Surrogate-model predictions.

[ML-r²SCAN+rVV10] germanium monosulfide monolayer in contact with molybdenum(100): energy per unit area to separate the interface into unrelaxed slabs = 5.14 J/m^2
[ML-r²SCAN+rVV10] tin selenide monolayer in contact with niobium(110): energy per unit area to separate the interface into unrelaxed slabs = 4.10 J/m^2
[ML-r²SCAN+rVV10] zirconium trisulfide monolayer in contact with Ti2CCl2: energy per unit area to separate the interface into unrelaxed slabs = 0.28 J/m^2
[ML-r²SCAN+rVV10] antimony telluride monolayer in contact with vanadium diselenide: energy per unit area to separate the interface into unrelaxed slabs = 0.29 J/m^2
[ML-r²SCAN+rVV10] monolayer antimonene on Ta(111): energy per unit area to separate the interface into unrelaxed slabs = 5.26 J/m^2
[ML-r²SCAN+rVV10] molybdenum ditelluride monolayer in contact with palladium ditelluride: energy per unit area to separate the interface into unrelaxed slabs = 0.31 J/m^2
[ML-r²SCAN+rVV10] tungsten disulfide monolayer in contact with indium(101): energy per unit area to separate the interface into unrelaxed slabs = 0.40 J/m^2
[ML-r²SCAN+rVV10] bismuth oxyiodide monolayer in contact with antimony(0001): energy per unit area to separate the interface into unrelaxed slabs = 0.23 J/m^2
[ML-r²SCAN+rVV10] arsenene monolayer in contact with nickel disilicide (111): energy per unit area to separate the interface into unrelaxed slabs = 0.73 J/m^2
[ML-r²SCAN+rVV10] monolayer GaTe on Sc(0001): energy per unit area to separate the interface into unrelaxed slabs = 2.90 J/m^2
[ML-r²SCAN+rVV10] monolayer GaS on TiSe2: energy per unit area to separate the interface into unrelaxed slabs = 0.25 J/m^2
[ML-r²SCAN+rVV10] zirconium disulfide monolayer in contact with PtTe: energy per unit area to separate the interface into unrelaxed slabs = 0.29 J/m^2
[ML-r²SCAN+rVV10] hafnium disulfide monolayer in contact with rhenium(0001): energy per unit area to separate the interface into unrelaxed slabs = 1.43 J/m^2
[ML-r²SCAN+rVV10] monolayer PbI2 on ZrTe2: energy per unit area to separate the interface into unrelaxed slabs = 0.20 J/m^2
[ML-r²SCAN+rVV10] molybdenum ditelluride monolayer in contact with aluminum(110): energy per unit area to separate the interface into unrelaxed slabs = 0.58 J/m^2
[ML-r²SCAN+rVV10] MoSSe monolayer (S side down) in contact with yttrium(0001): energy per unit area to separate the interface into unrelaxed slabs = 2.52 J/m^2